A fitted model's guesses for materials that may not exist (not first-principles results).

ML-r2SCAN+rVV10 run on melt-quenched amorphous Lu2O3-SnO2-Ta2O5-Al2O3 (molar ratio 57.1:31.9:8.4:2.5) (remark: a learned potential made the glass) finished: ΔE_f = -3.2 eV/atom
ML-r2SCAN+rVV10 with HSE06 band edges run on rock-salt InTe(110)/cubic InAs(110) (remark: this method failed a lab check) finished: n-type Schottky barrier = -0.3 eV
ML-DFT-r2SCAN run on (010) orthorhombic Er3Ru2Ge2In surface in Cmcm finished: ΔE_N* (r2SCAN) = -1.3 eV
ML-r2SCAN+rVV10 run on triclinic Li14Ag2TeSe7O32 in P1, at 300 K finished: isotopically pure κ_ph = 1.2 W/m·K